All values below are estimates from a machine-learned model of what the named method would give, not calculations or measurements. Some random noise has been added.

For the C_Ge substitutional defect immediately neighbouring C substituting for O in quartz-type GeO2, ML-HSE06 gives the binding energy (cost of moving the two defects far apart, all species neutral) as 2.19 eV.
The work of separation after relaxation that ML-r2SCAN assigns to Au(111) on Pd-ended delafossite-type PdCoO2(0001) with 2.1 S atoms per square nanometre where the two meet (remark: not checked against measurements) is 1.6 J/m².
At the ML-r2SCAN level, the interface segregation energy (lowest-energy interface site minus semiconductor bulk site) for an interstitial Fe atom at the buried interface of RhGe-covered Si(001) (remark: an idealized interface) is -2.6 eV.
If ML-r2SCAN is used for an interface between Al and Si(111) containing one Mn atom in an interstitial position (remark: an idealized interface), the resulting interface segregation energy is about -2.6 eV.
If ML-r2SCAN is used for Pt(111) on Pt-ended PtCoO2(0001) (delafossite structure) with 8.3e14 F atoms per square centimetre between them (remark: not checked against measurements), the resulting relaxed work of separation (cost per unit area of detaching the film, with the impurity on the more favourable face) is about 1.12 J/m².
According to ML-HSE06, the binding energy (cost of moving the two defects far apart, all species neutral) for interstitial Ta in the first coordination shell of the Ti_In substitutional defect in InP equals 1.1 eV.
The predicted association energy (energy released on pairing, with all species neutral) for the Ta interstitial adjacent to Co at an interstitial site in SiGe, ordered as zinc blende (the real alloy is random), using ML-HSE06, is about 1.4 eV.
Next is the InSi3V complex in germanium (remark: all defects neutral), where ML-HSE06 puts the total cluster binding energy at 1.5 eV.
For a system consisting of ScSi (CrB type) on SiGe(001) with a single Au interstitial at the interface (remark: an idealized interface), the ML-r2SCAN interface segregation energy (referenced to the dopant inside the semiconductor, negative if the best interface site attracts it) is -2.30 eV.
For the binding energy for Na at an interstitial site directly beside Cd at a site normally held by Si in SiGe, ordered as zinc blende (the real alloy is random) (remark: all defects neutral), the ML-HSE06 value is 2.0 eV.
[ML-HSE06] The defect-defect binding energy for a single Sn atom replacing Si and interstitial Cu on neighbouring sites in SiGe, ordered as zinc blende (the real alloy is random) (remark: all defects neutral) is about 0.24 eV.
Next is the Li_i defect at the plane of contact between HfSn (relaxed from COD 2310242) and SiGe(110) (remark: an idealized interface), where ML-r2SCAN puts the energy of segregation (dopant at the optimal interface site minus dopant in the semiconductor) at -0.5 eV.
Note that the ML-HSE06 binding energy (neutral pair relative to its separate neutral parts, positive if bound) for one Ni atom in an interstitial position as a nearest neighbour of an interstitial Hf atom in WSe2 (P63/mmc) is 0.2 eV.
In the case of the Cr(110)/Ta2C(0001) (anti-CdI2 structure) stack with P at 0.19 monolayer coverage between the layers (remark: this method has passed no lab check, and failed one on pairs that react), the impurity-modified work of separation from ML-r2SCAN+rVV10 is about 3.8 J/m².
System: Sb(0001) on Ta2Si(101) (CuAl2 structure) with C at a dose of 2.0e14 cm^-2 where the two meet (remark: not checked against measurements); functional: ML-r2SCAN; film-substrate work of separation (including relaxation, with the impurity remaining on the surface where it is more stable): 1.10 J/m².
Within the ML-HSE06 approximation, the pairing energy (isolated neutral defects minus neutral pair, positive if bound) for zinc-blende GaP with As on the P sublattice sitting right next to Pt at an interstitial site takes the value 0.3 eV.
